Machine-learning estimates, not calculations

Within estimated HSE06, a complex of P at a site normally held by N and Sr at a site normally held by Ga at nearest-neighbour separation in alpha-GaN (remark: shallow levels aren't counted) is found to have a transition level for +1/0 relative to the VBM of 0.79 eV.

Ca on Al's site next to Sr on Al's site in α-Al2O3 was studied in ML-predicted HSE06 (remark: shallow levels aren't counted), where its thermodynamic +2/+1 level above the valence band equals 0.45 eV.

Within ML-predicted HSE06, a complex of Ba at a site normally held by Hf and a single Sr atom replacing Hf at nearest-neighbour separation in monoclinic HfO2 (remark: shallow levels aren't counted) is found to have a 0/-2 thermodynamic level (from VBM) of 1.55 eV.

N substituting for O beside La substituting for Ga in β-Ga2O3 in C2/m was studied in ML-estimated HSE06 (remark: shallow levels aren't counted), where its +1/0 ionization level above the VBM equals 1.9 eV.

Within ML-estimated HSE06, substitutional Ga on the Y sublattice paired with an O atom at an interstitial site in bixbyite Y2O3 (remark: shallow levels aren't counted) is found to have a position of the 0/-2 level above the VBM of 2.16 eV.

Within estimated HSE06, Ti replacing a Si atom next to the Si vacancy in silicon (remark: shallow levels aren't counted) is found to have a location of ε(-1/-2) above the valence band edge of 0.96 eV.

Within ML-HSE06, Mg at a site normally held by Zn and a single Se atom replacing O side by side in wurtzite ZnO (remark: shallow levels aren't counted) is found to have a ε(+1/0) − E_V of 0.29 eV.

Within ML-predicted HSE06, In replacing a Ti atom next to substitutional Mg on the Ti sublattice in tetragonal SrTiO3 in I4/mcm (remark: shallow levels aren't counted) is found to have a 0/-1 thermodynamic level (from VBM) of 0.47 eV.

A nearest-neighbor pair of a Mn_i interstitial and phosphorus replacing a nitrogen atom in wurtzite AlN was studied in estimated HSE06 (remark: shallow levels aren't counted), where its thermodynamic charge transition level (+1/0) from the valence band equals 3.47 eV.

Within surrogate HSE06, an interstitial Si atom and the Mg_Si substitutional defect side by side in alpha-quartz SiO2 in P3221 (remark: shallow levels aren't counted) is found to have a transition level above valence band (+1/0) of 3.72 eV.

Within estimated HSE06, a single B atom replacing Si and one Mg atom in place of a host Si atom side by side in 4H-SiC (remark: shallow levels aren't counted) is found to have a ε(+1/0) above the valence band maximum of 0.13 eV.

Within ML-estimated HSE06, barium in place of one zirconium atom paired with a fluorine atom at an interstitial site in m-ZrO2 (remark: shallow levels aren't counted) is found to have a transition level above valence band (0/-1) of 0.97 eV.

The Fe_Si substitutional defect adjacent to Fe occupying one Si site in beta-Si3N4 in P63/m was studied in ML-HSE06 (remark: shallow levels aren't counted), where its ε(-3/-4) referenced to the valence band edge equals 4.92 eV.

Cl on O's site next to a vacancy of O in HfSiO4 in I41/amd was studied in estimated HSE06 (remark: shallow levels aren't counted), where its +1/0 level, VBM-referenced equals 5.62 eV.

Within estimated HSE06, the La_Hf-Zr_O pair in HfZrO4 in Pc (an ordered alloy) (remark: shallow levels aren't counted) is found to have a +5/+3 level relative to the VBM of 2.51 eV.

Within estimated HSE06, Zr at a site normally held by Ga and Zr occupying one Ga site on neighbouring sites in ZB GaAs (remark: shallow levels aren't counted) is found to have a +2/+1 level relative to the VBM of 1.23 eV.